orthorhombic SmYRu₂Si₂ [#31] was studied in ML-DFT-r2SCAN, where its shear modulus G equals 54 GPa.